K4Na28Si7GeO32 in C2/c, sodium self-interstitial
functional: ML-r2SCAN with HSE06 band edges
remark: further charges may be stable
(1+/0) charge transition level above the VBM: 4.65 eV

PaCo8Ni in Pmn2_1
functional: ML-r²SCAN
bulk modulus K: 179 GPa

BaSiP2 in I-42d, temperature: 300
functional: ML-r2SCAN+rVV10
lattice contribution to the thermal conductivity at 300 K (directional average, single isotope per element, r2SCAN + BTE): 2.82 W/m-K

Cs2Rb2CaCdBr8 in P1, Cd–Cs antisite pair, charge: 0
functional: ML-r2SCAN+rVV10
E_f (close antisite pair): 1.44 eV

hexagonal NiAs(10-11) deposited on tetragonal K2MgH4(001)
functional: ML-r2SCAN+rVV10
remark: this method failed a lab check
interfacial work of separation: 0.96 J m-2

CrAl in Pm-3m, (221) face
functional: ML-r²SCAN
WF: 4.26 eV

CuGa2AsTe2 in I-4m2
functional: ML-r²SCAN
shear modulus: 32.6 GPa

Fr2RuF6 in P-3m1
functional: ML-HSE
predicted band gap E_g: 2.48 eV